| compound | symmetry | method | reflectance (450 nm) [%] |
|---|---|---|---|
| tetragonal Ga₂Ni₂Y | I4/mmm | ML-DFT (r2SCAN) | 44.1 |
| orthorhombic Cu₃Mn₂Sb₄ | Cccm | ML-DFT (r2SCAN) | 59.1 |
| tetragonal Sn₄Pd₁₅Y | P4/mmm | ML-DFT (r2SCAN) | 60.4 |
| tetragonal Al₂AgIr₂DyTi₂ | P4̄m2 | ML-DFT (r2SCAN) | 43.9 |
| tetragonal Ga₆ZrSc₅ | P4̄m2 | ML-DFT (r2SCAN) | 55.6 |
| tetragonal AgCu₉Pt₂ | P4/mmm | ML-DFT (r2SCAN) | 58.1 |
| tetragonal Cd₆ScY₂Ge₁₂ | P4mm | ML-DFT (r2SCAN) | 62.7 |
| hexagonal Cu₆Ba₂P₃ | P6̄2m | ML-DFT (r2SCAN) | 38.7 |
| trigonal Ru₄Ir₄FeZnLa₂ | P3m1 | ML-DFT (r2SCAN) | 60.3 |
| orthorhombic Ga₅InPd₆ | Cmmm | ML-DFT (r2SCAN) | 41.4 |
| orthorhombic SnAuBa₃ | Fmmm | ML-DFT (r2SCAN) | 42.3 |
| tetragonal PdIrMo | I4mm | ML-DFT (r2SCAN) | 65.5 |
| monoclinic In₃PdMg₆ | P2₁/m | ML-r2SCAN+rVV10 | 80.1 |
| rhombohedral CuRu₅V₃Ge | R3m | ML-DFT (r2SCAN) | 64.5 |
| trigonal La₅Mg₁₀Ta₃Ge₁₀Mo₂ | P3̄ | ML-DFT (r2SCAN) | 49.1 |
| La2Pt2Zn3 | C2/m | ML-DFT (r2SCAN) | 49.0 |